| Formula | Theory | Remark | ε(0) |
|---|---|---|---|
| amorphous HfO2–ZrO2–SrO (72 mol% HfO2, 18 mol% ZrO2, 10 mol% SrO) | ML-r2SCAN | a learned potential made the glass | 19 |
| amorphous Ba45Zr34Si21 oxide | ML-r2SCAN | a learned potential made the glass | 14 |
| amorphous Al44Ga40La16 oxynitride with 15% N | ML-r2SCAN | a learned potential made the glass | 13 |
| amorphous SiO2–Ga2O3–ZnO–TiO2 (72.1 mol% SiO2, 9.3 mol% Ga2O3, 12 mol% ZnO, 6.6 mol% TiO2) | ML-r2SCAN | a learned potential made the glass | 5.6 |
| amorphous Si72C28 (mass density 2.487 g cm⁻³) | ML-r2SCAN | a learned potential made the glass | 17 |
| amorphous S81Ca19 oxynitride with 6% N | ML-r2SCAN | a learned potential made the glass | 6.3 |
| amorphous Y59N10H31 (at.%, mass density 2.027 g cm⁻³) | ML-r2SCAN | a learned potential made the glass | 15 |
| amorphous Sr0.87B0.13O0.61N0.3 | ML-r2SCAN | a learned potential made the glass | 15 |